Formula & Symmetry & Theory & Spin polarisation of current [%] \\
\hline
Gd2Sb & I4/mmm & ML-r2SCAN & 34 \\
tetragonal Ag$_{2}$CuPO$_{4}$ & #129 & ML-r2SCAN+rVV10 & -54 \\
hexagonal Mn$_{5}$Sb$_{3}$ & #193 & ML-r2SCAN & 42 \\
monoclinic Sr$_{7}$Mg$_{2}$Cu$_{8}$As$_{4}$O & #14 & ML-r2SCAN & 5 \\